Neural-network predictions for known or invented materials (not calculations):

ML-r2SCAN+rVV10 run on single-layer PtSe2/RuAl(110) finished: unrelaxed work of separation W_sep = 1.81 J/m²
ML-r2SCAN+rVV10, from the Fermi surface run on Ba3Pb2O3 (Cmcm) finished: directionally averaged Drude plasma energy = 2.03 eV